Predictions of a model fitted to DFT.

Calculations on the (510) surface of LuScTe3 [C2221] with ML-r2SCAN+rVV10 yield an ionization energy of 5.3 eV.

With ML-hybrid DFT (HSE06), we obtain for amorphous Te-Ge-Sb (14 at.% Ge and 10 at.% Sb, balance Te) (remark: a learned potential made the glass) an estimated gap without tail states of 1.2 eV.

Calculations on Y6PSi2 [P-62m] with ML-revTPSS yield a formation energy of -0.7 eV/atom.

Calculations on a-SiO2/(Tc,Eu)Ox/a-HfO2 (Tc:Eu = 75:25 in the interlayer) with ML-DFT (r2SCAN) (remark: a learned potential made the glass; this method failed a lab check; the HfO2 is largely crystalline) yield a threshold shift of -0.28 V.

With ML-HSE06 with spin–orbit coupling, we obtain for a Ga0.8125In0.1875As/AlAs heterostructure, coherently strained to (001)-oriented GaAs0.9375Sb0.0625 (remark: this method failed a lab check) a hole barrier from the first layer into the second of 0.6 eV.

Calculations on Ag2Ca2Si [C2/c] with ML-DFT (r2SCAN) yield a mean linear thermal expansion at 300 K of 16 ppm/K.

Calculations on Zn4AgTi3 [Pmmm] with ML-DFT (r2SCAN) yield a shear modulus of 54 GPa.

Calculations on Se2O5 [P2_1/c] with ML-r2SCAN and r2SCAN+rVV10 yield a static dielectric constant of 9.